Neural-network predictions for possibly hypothetical materials.

Calculations on HfFeF7 (P21/c) (at 300 K) with ML-DFT-r2SCAN yield an isotope-pure lattice thermal conductivity (LTC) of 2.48 W/(m·K).

With ML-DFT-r2SCAN, we obtain for NaMgAlAs₂ (P2/m, no. 10) (300 K) an isotope-pure lattice thermal conductivity (LTC) of 3.17 W/(m·K).

With ML-DFT-r2SCAN, we obtain for CuMg₂GaSe₄ (I4̄, no. 82) an average LTC at room temperature excluding isotope scattering, from r2SCAN Boltzmann transport calculations of 6.9 W/(m·K).

Calculations on Ra4NaSrZn2Sb5 (P-1) (temperature: 300) with ML-r²SCAN+rVV10 yield an average LTC at room temperature excluding isotope scattering, from r2SCAN Boltzmann transport calculations of 0.86 W/(m·K).

Calculations on Ge₃TeSe₂F₆ (P4̄2m, no. 111) with ML-DFT-r2SCAN yield an average LTC at room temperature excluding isotope scattering, from r2SCAN Boltzmann transport calculations of 1.38 W/(m·K).

With ML-DFT-r2SCAN, we obtain for Ba₄La₆MoO₁₆ (P1̄, no. 2) (300 K) an isotope-pure lattice thermal conductivity (LTC) of 1.49 W/(m·K).

With ML-r²SCAN+D4, we obtain for GaSnSe₃ (P3̄1m, no. 162) an average LTC at room temperature excluding isotope scattering, from r2SCAN Boltzmann transport calculations of 1.91 W/(m·K).

Calculations on Zn₂Sn₂SbAs₃ (C2, no. 5) with ML-DFT-r2SCAN yield an average LTC at room temperature excluding isotope scattering, from r2SCAN Boltzmann transport calculations of 13.3 W/(m·K).